ML estimates for materials that may not exist.

formula & symmetry & functional & average linear thermal expansivity at T = 300 K [ppm/°C] \\
\hline
CoB & P-6m2 & ML-DFT-r2SCAN & 8.0 \\
orthorhombic MoGa$_{3}$O$_{6}$ & Amm2, No. 38 & ML-DFT-r2SCAN & 4.1 \\